Rough figures, taken from calculations and perturbed at random.

Going by approximate PBE0, the double donor level (+1/+2) above E_v for the Zr_{Si}–C_{O} center in quartz (SiO2) (P3221, #154) (remark: C_O–Zr_Si(+2) may not be converged; the host may rearrange around C_O–Zr_Si(+1)) should be about 2.56 eV.
[approximate HSE06 + SOC] The barrier height for electrons going from Si0.375Ge0.625 to Si0.1875Ge0.8125 for a Si0.375Ge0.625/Si0.1875Ge0.8125 heterostructure, strained to Si0.75Ge0.25 (001) is 0.2 eV.
For the barrier height for electrons going from Si to Si0.75Ge0.25 of the Si0.75Ge0.25/Si(001) interface (remark: the alloy is an ordered stand-in), approximate HSE06 hybrid DFT yields 0.0 eV.
Checked the approximate HSE06 hybrid DFT pair binding energy (neutral pair from neutral constituents, > 0 is attractive) for the V_{O}–Al_{Si} center in sinoite (Si2N2O) and got about 1.77 eV.
Within the approximate r2SCAN meta-GGA approximation, the grain-boundary segregation free energy ΔG_seg for Si-doped Ru at 400 K takes the value -0.9 eV.
Turning to the V_{S}–Ta_{Mo} center in molybdenite (MoS2) (P63/mmc, #194), the approximate HSE06 hybrid DFT pair binding energy (neutral pair from neutral constituents, > 0 is attractive) amounts to 0.25 eV.
What does approximate HSE06 hybrid DFT give for the pair binding energy (Fermi level at the conduction band minimum, > 0 is attractive) of the V_{N}–Ge_{Al} center in wurtzite AlN (P63mc, #186) (remark: Ge_Al–v_N(-4) may not be converged)? 3.42 eV.
